Surrogate-model predictions for real and hypothetical materials.

ML-r2SCAN shifted to the HSE06 gap run on Na₄Sn₃F₁₀ in I4₁md finished: onset of direct absorption at 10 per μm = 4.50 eV
ML-r²SCAN run on Hf₃NbPd₂Pt₃ in P6̄ finished: rms Fermi velocity = 3.19 ×10⁵ m/s